| Formula | Symmetry | Case | Theory | Surface energy [J m⁻²] |
|---|---|---|---|---|
| Fe2O8Ti3 | P63mc | (10-10) slab | ML-r2SCAN+U | 1.07 |
| CuN2O6 | P41212 | (100) slab | ML-r2SCAN+U+rVV10 | 0.23 |
| YMg5ScSn5O8 | C2/m | (100) surface | ML-DFT-r2SCAN | 0.62 |
| AlHfTc | Imma | (100) slab | ML-DFT-PBEsol | 2.31 |
| HgLa2O4 | Fd-3m | (111) slab | ML-DFT-r2SCAN | 0.71 |
| BiMgNaO4 | P4122 | (112) slab | ML-DFT-r2SCAN | 1.01 |
| CoLa2Ru | P21/m | (10-1) slab | ML-DFT-r2SCAN | 0.73 |
| Al3O5 | C2/m | (100) slab | ML-DFT-r2SCAN | 0.69 |
| C4H2O4N2 | R3m | (0001) surface | ML-DFT-r2SCAN | 0.07 |
| BaIMgN | R-3m | (01-18) slab | ML-r2SCAN+rVV10 | 0.39 |
| Br3Cl3Pt4RuZr | I-4 | (120) slab | ML-DFT-r2SCAN | 0.16 |
| NaNiF3 | Pnma | (010) surface | ML-r2SCAN+U | 0.75 |